Estimates for ideal, clean interfaces

Q: What does estimated r2SCAN+rVV10 give for a film of tetragonal Sn(100) on L12 NbIr3(110)?
A: The work of separation per unit area is 3.62 J m-2.

Q: What does estimated r2SCAN+rVV10 give for I4/mcm CoSn2(100) on Fm-3m Rb2Se(111) (remark: this method failed a lab check: work of separation)?
A: The work of separation per unit area is 0.47 J m-2.

Task: estimate the estimated r2SCAN+rVV10 result for a film of monoclinic Zn2V2O7(111) on grossite CaAl4O7(110).
Answer: work of separation per unit area 1.78 J m-2

Q: What does estimated r2SCAN+rVV10 give for a film of δ-UO3(110) on orthorhombic Ag2SO4(011)?
A: The work of separation per unit area is 0.97 J m-2.

Q: What does estimated r2SCAN+rVV10 give for a film of fcc Ag(110) on tetragonal V8N(110)?
A: The work of separation per unit area is 3.47 J m-2.

Task: estimate the estimated r2SCAN+rVV10 result for Fm-3m Ir(110) on I-4 ZnGa2Se4(100) (remark: this method failed a lab check: work of separation).
Answer: work of separation per unit area 2.07 J m-2

Task: estimate the estimated r2SCAN+rVV10 result for a film of monoclinic Pt3Si(110) on orthorhombic KO(111) (remark: this method failed a lab check: work of separation).
Answer: work of separation per unit area 0.73 J m-2

Q: What does estimated r2SCAN+rVV10 give for I4/mmm NbPd3(001) on I4/mmm SrGa4(101)?
A: The work of separation per unit area is 3.16 J m-2.

Q: What does estimated r2SCAN+rVV10 give for the WB(110)/Ce(111) interface (remark: this method has passed no lab check, and failed one on pairs that react)?
A: The interface separation energy is 3.44 J m-2.

Task: estimate the estimated r2SCAN+rVV10 result for a film of fcc Ni(110) on B2 YAg(111).
Answer: work of separation per unit area 3.24 J m-2

Task: estimate the estimated r2SCAN+rVV10 result for Pb(001) on IrO2(101) (rutile structure) (remark: this method has passed no lab check, and failed one on pairs that react).
Answer: interface separation energy 1.74 J m-2

Task: estimate the estimated r2SCAN+rVV10 result for Immm Nb3B4(001) on Pmmn Ag3Sn(100).
Answer: work of separation per unit area 2.96 J m-2